Machine-learning estimates, not calculations

ML-estimated HSE06 run on 4H-SiC, Ni_int in charge state +2 finished: long-range migration barrier = 2.23 eV
ML-estimated r2SCAN run on bulk 2H-WS2, Sn in interstitial configuration carrying total charge 0 finished: long-range migration barrier = 1.1 eV